Li9Ag6Sb5Se20 [P3m1] by ML-r²SCAN+rVV10 => formation energy -0.58 eV/atom
Ba₆AuTi₂ [P2₁/c] by ML-r²SCAN => formation energy -0.03 eV/atom
GaCu₂HgPd₈ [R3] by ML-r²SCAN => formation energy -0.20 eV/atom
VW₂CoB₃ [Cccm] by ML-r²SCAN => formation energy -0.55 eV/atom
AgBr [P4₂/ncm] by ML-r²SCAN+rVV10 => formation energy -0.37 eV/atom
Mn₂TeF₉ [P2₁2₁2] by ML-HSE06 => formation energy -2.49 eV/atom
TlCoCu₁₀Te₂₄ [P-6] by ML-r²SCAN+rVV10 => formation energy -0.04 eV/atom
CsGe [P6₃/mmc] by ML-r²SCAN => formation energy -0.26 eV/atom
Ga₃AgBi₂Se₈ [C2/c] by ML-r²SCANh => formation energy -0.55 eV/atom
C₂₂H₃₂N₂S₁₁ [P1] by ML-r²SCAN+rVV10 => formation energy -0.02 eV/atom
ScZr₄Al₅ [Immm] by ML-r²SCAN => formation energy -0.43 eV/atom
Cs₁₀Nb₃Tl₃Si₄Sb₃Te₁₂ [I4mm] by ML-r²SCAN => formation energy -0.77 eV/atom
Ni₃RuSi₄ [R3] by ML-r²SCAN => formation energy -0.51 eV/atom
Hg2As3P [Cm] by ML-r²SCAN => formation energy 0.06 eV/atom
ZrCrGe [Pnma] by ML-r²SCAN => formation energy -0.58 eV/atom
Tb₂Tm₄Ga₃Te₃ [P2₁/c] by ML-r²SCAN => formation energy -1.14 eV/atom